Machine-learning estimates, not calculations

Mn5Si3-structured pentatitanium trisilicide (10−10) covered by gallium(010) by surrogate r2SCAN+rVV10 (remark: this method has passed no lab check, and failed one on pairs that react) -> work of separation 2.5 J/m²
molybdenum disilicide-structured tungsten disilicide (110) covered by lanthanum(001) by surrogate r2SCAN+rVV10 (remark: this method has passed no lab check, and failed one on pairs that react) -> work of separation 2.7 J/m²
Fm-3m Au(110) on P42/mnm ZnF2(100) by surrogate r2SCAN+rVV10 (remark: this method failed a lab check: work of separation) -> work of separation 0.5 J/m²
pentaniobium trisilicide (100) (I4/mcm)/TbZn(100) (Pm-3m) by surrogate r2SCAN+rVV10 -> work of separation 3.4 J/m²
copper(100) (Fm-3m)/zirconium diboride (10-11) (P6/mmm) by surrogate r2SCAN+rVV10 -> work of separation 3.3 J/m²
Fm-3m NaI(100) on P63/mmc BN(0001) by surrogate r2SCAN+rVV10 -> work of separation 0.2 J/m²
cobalt digermanide (110) (Cmce)/SrAs(10-10) (P-62m) by surrogate r2SCAN+rVV10 (remark: this method failed a lab check: work of separation) -> work of separation 1.7 J/m²
hafnium carbide (100) (Fm-3m)/NaInSe2(11-20) (R-3m) by surrogate r2SCAN+rVV10 (remark: this method failed a lab check: work of separation) -> work of separation 0.7 J/m²
ditantalum nitride (10-10) (P-31m)/PrMg(111) (Pm-3m) by surrogate r2SCAN+rVV10 -> work of separation 3 J/m²
chromium(111) (Im-3m)/Ta2Te3(20-1) (C2/m) by surrogate r2SCAN+rVV10 -> work of separation 1.5 J/m²
gallium antimonide (100) (F-43m)/CaGa2As2(11-20) (R-3m) by surrogate r2SCAN+rVV10 -> work of separation 0.8 J/m²
SrNbO3(101) (Pnma)/erbium arsenide (100) (Fm-3m) by surrogate r2SCAN+rVV10 -> work of separation 2.2 J/m²